V3IrSe8 (2L)
functional: ML-r²SCAN+rVV10
remark: this method failed a lab check
interlayer separation energy: 0.368 J/m2